Properties predicted by machine learning for possibly hypothetical materials:

Within an ML model of a dielectric-dependent hybrid+SOC, β-Al0.25In0.25Ga1.5O3/β-In0.25Ga1.75O3 on β-In0.25Ga1.75O3(−201) (remark: this method failed a lab check) is found to have a CBO (second layer relative to the first layer) of -0.14 eV.
Within an ML model of a dielectric-dependent hybrid+SOC, the PbSn₀.₂₅Hf₀.₇₅O₃/LaScO₃ heterojunction on LaScO₃(001) (remark: this method failed a lab check) is found to have a CBO (second layer relative to the first layer) of 2.09 eV.
the β-Ga₁.₅Al₀.₅O₃/β-Al₀.₅In₀.₂₅Ga₁.₂₅O₃ heterojunction on β-Al₁.₅Ga₀.₅O₃(001) was studied in an ML model of a dielectric-dependent hybrid+SOC (remark: this method failed a lab check), where its CBO (second layer relative to the first layer) equals -0.29 eV.
Within an ML model of a dielectric-dependent hybrid+SOC, the Pb₀.₅Sr₀.₅ZrO₃/PbTiO₃ heterojunction on La₀.₅Bi₀.₅GaO₃(001) (remark: this method failed a lab check) is found to have a CBO (second layer relative to the first layer) of -1.58 eV.
SrGeO3/SrSnO3 on PbHf0.25Ti0.75O3(001) was studied in an ML model of a dielectric-dependent hybrid+SOC (remark: this method failed a lab check), where its CBO (second layer relative to the first layer) equals 1.60 eV.
Within an ML model of a dielectric-dependent hybrid+SOC, the Pb₀.₅Sr₀.₅TiO₃/AgTaO₃ heterojunction on CaHfO₃(001) (remark: this method failed a lab check) is found to have a CBO (second layer relative to the first layer) of 0.21 eV.
the KNbO₃/SrSn₀.₅Zr₀.₅O₃ heterojunction on Ca₀.₅Pb₀.₅SnO₃(001) was studied in an ML model of a dielectric-dependent hybrid+SOC (remark: this method failed a lab check), where its CBO (second layer relative to the first layer) equals 3.29 eV.
the PbTiO₃/LaAlO₃ heterojunction on LaAlO₃(001) was studied in an ML model of a dielectric-dependent hybrid+SOC (remark: this method failed a lab check), where its CBO (second layer relative to the first layer) equals 2.02 eV.